Values estimated by a neural network for materials that may not exist:

Gd2GeO5 in P21/c, (010) surface
functional: ML-r²SCAN
energy of filled surface states above the top of the valence band: 0.262 eV